Calculated results with some random noise added

Compound & Space group & System & Functional & Remark & Result \\
\hline
tetragonal tin monoxide & - & oxygen vacancy next to a tin vacancy & approximate HSE06 & - & pair binding energy (neutral defects, positive means attraction) 2.38 eV \\
α-gallium nitride & - & scandium substituting for gallium next to a nitrogen vacancy & approximate HSE06 & - & (2+/+) double donor level above the valence band 0.34 eV \\
hafnon (hafnium silicate) & - & aluminum substituting for silicon next to nitrogen substituting for oxygen & approximate HSE06 & Al_Si–N_O(+6) has rearranged away from the named sites; Al_Si–N_O(+6) may not be converged; Al_Si–N_O(+4) has rearranged away from the named sites & (6+/4+) transition level below the conduction band 6.23 eV \\
monoclinic zirconia & - & gallium substituting for zirconium next to germanium substituting for zirconium & approximate HSE06 & - & (0/-) acceptor level below the conduction band 4.01 eV \\
zinc-blende SiGe & F-43m & B on Si's site next to Sn on Ge's site, an ordered alloy & approximate HSE06 & B_Si–Sn_Ge(-1) can rearrange into a lower defect; B_Si(-1) can rearrange into a lower defect; Sn_Ge(0) can rearrange into a lower defect & pair binding energy (neutral defects, positive means attraction) 0.25 eV \\
theta-alumina & - & oxygen vacancy & approximate HSE06 & - & (0/-) acceptor level above the valence band 6.42 eV \\
cubic indium oxide & - & nitrogen substituting for oxygen next to silicon substituting for indium & approximate HSE06 & - & pair binding energy (N$_{O}^{••}$ + Si$_{In}^{•}$ ⇌ (N$_{O}$-Si$_{In}$)$^{•••}$, positive means attraction) 0.98 eV \\
4H-silicon carbide & - & carbon self-interstitial & approximate HSE06 & - & (+/0) donor level below the conduction band 2.15 eV \\
baddeleyite-type hafnium oxide & - & scandium substituting for hafnium next to tungsten substituting for hafnium & approximate HSE06 & - & (-/2-) double acceptor level above the valence band 5.37 eV \\
β-gallium oxide & - & indium substituting for gallium next to hydrogen in an interstitial position & approximate HSE06 & - & pair binding energy (In$_{Ga}^{×}$ + H$_{i}^{•}$ ⇌ (In$_{Ga}$-H$_{i}$)$^{•}$, positive means attraction) -0.04 eV \\
fluorite-type calcium fluoride & - & migration of the Si$_{Ca}$–V$_{Ca}$ pair, charge state 0 & approximate r2SCAN & - & energy barrier for three-dimensional migration 1.43 eV \\
α-quartz SiO2 & P3221 & Ga on Si's site next to interstitial Cu & approximate HSE06 & - & pair binding energy (Ga$_{Si}^{×}$ + Cu$_{i}^{•}$ ⇌ (Ga$_{Si}$-Cu$_{i}$)$^{•}$, positive means attraction) 2.94 eV \\
2H-MoS2 & P63/mmc & F on S's site next to Ta on Mo's site & approximate HSE06 & - & pair binding energy (F$_{S}^{•}$ + Ta$_{Mo}$′ ⇌ (F$_{S}$-Ta$_{Mo}$)$^{×}$, positive means attraction) 0.65 eV \\
A-type lanthanum oxide & - & strontium substituting for lanthanum next to yttrium substituting for lanthanum & approximate HSE06 & a level of Y_La(-1) may be missing & pair binding energy (E$_{F}$ at the CBM, positive means attraction) -0.5 eV \\
wurtzite AlN & P63mc & Y on Al's site next to a vacancy of N & approximate HSE06 & - & (3+/2+) triple donor level above the valence band 0.72 eV \\
rock-salt magnesium oxide & - & interstitial antimony diffusion, charge state +5 & approximate r2SCAN & 1 of the search's elastic bands or relaxations gave no result, which could hide a lower path; In r2SCAN another form that isn't compact lies up to 0.5 eV below the one that the barrier counts from & energy barrier for three-dimensional migration 3.9 eV \\
silicon-I & - & substitutional gallium next to lithium in an interstitial position & approximate HSE06 & - & pair binding energy (E$_{F}$ at the VBM, positive means attraction) 0.6 eV \\
HZO & Pc & aluminum substituting for hafnium next to an oxygen vacancy, ordered mixed crystal & approximate HSE06 & the host may rearrange around Al_Hf(+1) & pair binding energy (Fermi level at the host's own trapped hole's level, positive means attraction) 0.5 eV \\
tetragonal strontium titanate & I4/mcm & fluorine substituting for oxygen next to a strontium vacancy & approximate HSE06 & sensitive to the host's soft mode; the perfect host can distort, which the reference lacks; the host may rearrange around F_O–v_Sr(+2); a lower state of F_O–v_Sr(+2) may be missing; the host may rearrange around v_Sr(0) & pair binding energy (F$_{O}^{•}$ + V$_{Sr}^{×}$ + h⁺ ⇌ (F$_{O}$-V$_{Sr}$)$^{••}$, positive means attraction) -0.06 eV \\
zinc-blende ZnS & - & migration of the Mg$_{Zn}$–V$_{Zn}$ pair, charge state -2 & approximate HSE06 & - & energy barrier for three-dimensional migration 1.15 eV \\
BN & F-43m & C on N's site next to C on N's site & approximate HSE06 & - & pair binding energy (neutral defects, positive means attraction) 1.67 eV \\
rutile SnO2 & P42/mnm & Sb on Sn's site next to a vacancy of O & approximate HSE06 & - & pair binding energy (E$_{F}$ at the CBM, positive means attraction) 0.71 eV \\
InGaZnO4 & P2/m & Si on Ga's site next to interstitial F, an ordered alloy & approximate HSE06 & Si_Ga–F_i(+2) can rearrange into a lower defect; Si_Ga–F_i can rearrange into a lower defect; the host may rearrange around Si_Ga–F_i(+2); F_i(+1) can rearrange into a lower defect; F_i can rearrange into a lower defect & pair binding energy (Si$_{Ga}^{•}$ + F$_{i}^{•}$ ⇌ (Si$_{Ga}$-F$_{i}$)$^{••}$, positive means attraction) -0.08 eV \\
β-silicon nitride & P6$_{3}$/m & carbon substituting for silicon next to magnesium substituting for silicon & approximate HSE06 & the host may rearrange around C_Si–Mg_Si(+1) & pair binding energy (C$_{Si}^{•}$ + Mg$_{Si}^{×}$ ⇌ (C$_{Si}$-Mg$_{Si}$)$^{•}$, positive means attraction) 3.5 eV \\